Surrogate-model predictions

{"formula": "SiC", "sg": "F-43m", "case": "W hopping via vacancies, 3C, on Si's site, paired with a vacancy of Si, charge 0", "xc": "ML-r2SCAN", "migration barrier [eV]": 5.27}
{"formula": "alpha-GaN", "case": "first-neighbour pair formed by the Li_i defect and Zr on the Ga sublattice", "xc": "ML-HSE06", "binding energy associated with Zr_Ga(+1) + Li_i(+1) → Zr_Ga–Li_i(+2) [eV]": -0.37}
{"formula": "rutile SnO2", "case": "Se-on-O substitution and one Sb atom in place of a host Sn atom on neighbouring sites", "xc": "surrogate HSE06", "binding energy (positive if they attract) (between neutral defects) [eV]": 0.02}
{"formula": "α-quartz SiO2", "case": "H at an interstitial site with Fe occupying one Si site as its nearest neighbour", "xc": "ML-estimated HSE06", "fixed-charge binding energy for Fe_Si(-1) + H_i(+1) → Fe_Si–H_i(0) [eV]": 1.74}
{"formula": "In0.5Ga0.5As, with In and Ga in alternate (001) planes (the real alloy is mostly random)", "case": "Sc occupying one In site immediately neighbouring the Ni-on-Ga substitution", "xc": "ML-predicted HSE06", "defect-pair binding energy for Ni_Ga(-1) + Sc_In(0) → Ni_Ga–Sc_In(-1) [eV]": -0.04}
{"formula": "GaSb", "sg": "F-43m", "case": "-1 state of Ge_Ga bound to a nearest-neighbour Ga vacancy, zinc-blende", "xc": "ML-predicted HSE06", "activation energy for migration [eV]": 1.8}
{"formula": "monoclinic HfO2", "case": "P on Hf's site next to Se on O's site", "xc": "ML-predicted HSE06", "reaction energy gain for P_Hf(-1) + Se_O(0) → P_Hf–Se_O(-1) [eV]": 1.42}
{"formula": "C", "sg": "Fd-3m", "case": "W_C-V_C pair in charge state 0, diamond-cubic", "xc": "ML-estimated HSE06", "long-range migration barrier [eV]": 8.52}